Estimates for ideal, clean interfaces

Formula & Theory & Work of separation [J/m²] \\
\hline
film of B27-TiB(001) on cubic tantalum carbide (100) & ML-r2SCAN+rVV10 & 4.18 \\